The numbers that follow are not calculations or measurements: all are machine-learned estimates of what the specified method would give. Some random noise has been added.

Surrogate r2SCAN puts the energy of segregation (dopant at the optimal interface site minus dopant in the semiconductor) for an interstitial Li atom placed at the amorphous Mg0.8Al0.2O1.1-on-Si(001) interface (remark: an idealized interface; a learned potential made the glass) at about -1.67 eV.
Here the pair binding energy (neutral charge states, negative if unbound) for Na at a site normally held by Ga as a nearest neighbour of an extra Zr atom between lattice sites in InGaZnO4 is given by surrogate HSE06 as about 5.43 eV.
Here the binding energy (drop in energy from two distant neutral defects to one neutral pair) for Li at a site normally held by Zr and an empty O lattice site side by side in ZrO2 is given by surrogate HSE06 as 6.9 eV.
When the CuAu(101)/tetragonal zirconia-type HfO2(101) junction incorporating an amount of F equivalent to 0.57 ML (remark: this method failed a lab check: a work of adhesion's change between two substrates) is treated with surrogate r2SCAN+rVV10, the relaxed work of separation (cost per unit area of detaching the film, with the impurity on the more favourable face) is 1.6 J/m2.
In the case of Pt(111) deposited over H impurities at 9.0e14 cm⁻² on B-ended TiB2(0001) (aluminium diboride structure) (remark: not checked against measurements), the impurity-modified work of separation from surrogate r2SCAN is about 0.9 J/m2.
At the surrogate HSE06 level, the binding energy (drop in energy from two distant neutral defects to one neutral pair) for one P atom in place of a host O atom next to As at a site normally held by O in bixbyite Sc2O3 is 1.2 eV.
Going by surrogate r2SCAN, the energy of segregation (dopant at the optimal interface site minus dopant in the semiconductor) for the As_Ge substitutional defect at the interface of Ge(110) with an overlayer of Hf (hcp) (remark: an idealized interface) should be -1.65 eV.
The surrogate r2SCAN number for the bulk-to-interface transfer energy (dopant energy at the best interface site minus that in the semiconductor) of the Se_Si substitutional defect at the interface of SiGe(110) with an overlayer of ScSi (remark: an idealized interface) is -3.23 eV.
The surrogate HSE06 data give the defect-pair binding energy for one Ti atom in place of a host Ge atom as a nearest neighbour of interstitial vanadium in germanium (remark: all defects neutral) as 2.00 eV.
In the case of a pair of adjacent defects in Si (Fd-3m) comprising Y substituting for Si and the Co interstitial, the neutral complex binding energy from surrogate HSE06 is 2.2 eV.
The surrogate HSE06 functional places the neutral-pair binding energy (positive when the pair is more stable than its separate neutral parts) for Cr occupying one Si site adjacent to the Hf_i defect in silicon at about 2.4 eV.
System: the first-neighbour pair formed by a single As atom replacing O and the Ru interstitial in La2O3 (P-3m1); functional: surrogate HSE06; association energy (energy released on pairing, with all species neutral): 3.53 eV.
For one Ni atom in place of a host Si atom and the H_Si substitutional defect on neighbouring sites in SiGe, ordered as zinc blende (the real alloy is random), we find the surrogate HSE06 pair binding strength (energy by which the neutral pair lies below its separate neutral constituents) to be 0.6 eV.
